Wherever a method is named below, the value is a machine-learned estimate of what it would give, not a calculation or measurement. Some random noise has been added.

For the film-substrate work of separation (including relaxation, with the impurity remaining on the surface where it is more stable) for HfC(001) (rock salt structure) covered first with O impurities at 4.7e14 cm⁻² and then with Cd(0001) (remark: not checked against measurements), the estimated r2SCAN value is 0.9 J/m².
Based on estimated HSE06, the binding energy (cost of moving the two defects far apart, all species neutral) for the nearest-neighbour pair of one S atom in place of a host Ge atom and Mo on the Ge sublattice in Ge (Fd-3m) is estimated at about 2.5 eV.
If estimated r2SCAN is used for Ni at an interstitial site where amorphous Ta0.7La0.3O2.2 meets Si(001) (remark: an idealized interface; a learned potential made the glass), the resulting best-site segregation energy is about -0.17 eV.
[estimated r2SCAN] The segregation energy (negative when the best interface site is more stable than a site inside the semiconductor) for an interface between Cr (bcc) and SiGe(110) containing Sb at a site normally held by Si (remark: an idealized interface) is -0.3 eV.
The entry for the centre in germanium resulting from the capture of the Nb interstitial by a vacancy records the estimated HSE06 pair stabilization energy (energy saved by combining two neutral defects into a neutral complex) as 2.9 eV.
For reference, the estimated HSE06 defect-pair binding energy for the nearest-neighbour pair of Bi substituting for N and an interstitial Cu atom in BN (F-43m) (remark: all defects neutral) is -0.3 eV.
Method: estimated HSE06; property: incremental interstitial binding energy; structure: a vacancy decorated with four Sn on adjacent substitutional sites in silicon after capturing an extra C atom between lattice sites (remark: all defects neutral); value: 3.7 eV.
We report the estimated HSE06 neutral-pair binding energy (positive when the pair is more stable than its separate neutral parts) for the W-on-La substitution as a nearest neighbour of one Sb atom in place of a host La atom in rhombohedral LaAlO3 as 1.1 eV.
